Neither calculated nor measured, every value below is a machine-learned model's estimate of what the named method would find. Some random noise has been added.

What does estimated HSE06 hybrid DFT give for the capture energy (drop in energy on adding one neutral interstitial to the neutral cluster) of interstitial sulfur bound to a vacancy whose nearest neighbours include three Se in Si (silicon)? 1.96 eV.
Within estimated HSE06 hybrid DFT, the binding energy (positive if they attract) (between neutral defects) for La on Si's site next to interstitial Cr in zinc-blende SiGe (F-43m, an ordered alloy) comes to 2.3 eV.
With estimated HSE06 hybrid DFT, the binding energy (positive if they attract) (between neutral defects) for vanadium on Si's site next to interstitial C in zinc-blende SiGe (F-43m, an ordered alloy) is 2.84 eV.
The complex binding energy (positive = bound) for neutral pair from neutral constituents that estimated HSE06 hybrid DFT assigns to a defect pair of S replacing Ge and a Na interstitial (S_Ge–Na_i) in zinc blende SiGe (an ordered alloy) is 0.9 eV.
For one chromium atom in an interstitial position added to a dopant-vacancy complex of composition SV in diamond cubic Si (remark: all defects neutral), estimated HSE06 hybrid DFT gives the interstitial-to-cluster binding energy as 2.69 eV.
In this work, the pairing energy for neutral pair from neutral constituents (energy released on pairing) for C on Ge's site next to interstitial Hf in diamond-cubic Ge (Fd-3m) at the estimated HSE06 hybrid DFT level is 0.9 eV.
Question: For the complex formed when the carbon interstitial joins the vacancy-dopant cluster Be3V in diamond cubic Si (Fd-3m) (remark: all defects neutral), what is the incremental interstitial binding energy in estimated HSE06 hybrid DFT? Answer: 3.86 eV.
This section concerns diamond cubic Si containing interstitial oxygen attached to a complex of one vacancy and three C on adjoining lattice sites, whose interstitial detachment energy (cost of moving the added interstitial far from the cluster, all species neutral) in estimated HSE06 hybrid DFT is about 1.5 eV.
We report the estimated HSE06 hybrid DFT pairing energy for neutral pair from neutral constituents (positive means attraction) for the N–C complex (N_Ge–C_Si) in zinc-blende Si₀.₅Ge₀.₅ (ordered alloy structure) as about 1.07 eV.
Property: Eb (energy released on pairing) for neutral pair from neutral constituents; system: Cu in an interstitial position next to W in an interstitial position (Cu_i–W_i) in zinc-blende Si0.5Ge0.5 (No. 216, ordered alloy structure); estimated HSE06 hybrid DFT value: 0.2 eV.
In the estimated HSE06 hybrid DFT description of Br on Si's site next to Se on Si's site in diamond cubic Si (Fd-3m), the binding energy (isolated defects minus complex) for neutral pair from neutral constituents is about 2.40 eV.
Evaluating the E$_{bind}$ (positive if bound) for neutral defects for the complex formed by a substitutional tungsten impurity at the silicon site and the aluminum interstitial in zinc-blende Si$_{0.5}$Ge$_{0.5}$ (ordered alloy phase) with estimated HSE06 hybrid DFT gives 4.22 eV.
As for the defect in diamond-cubic Ge (Fd-3m) made by adding an extra copper atom between lattice sites to a vacancy with one Sb on neighbouring lattice sites (remark: all defects neutral), the binding energy of the added interstitial with estimated HSE06 hybrid DFT comes out at about 3.19 eV.
For a system consisting of the (Au_{i} + B_{i}) complex in diamond cubic silicon (Fd-3m), the estimated HSE06 hybrid DFT binding energy of the complex (energy released on pairing) for neutral pair from neutral constituents is 1.8 eV.
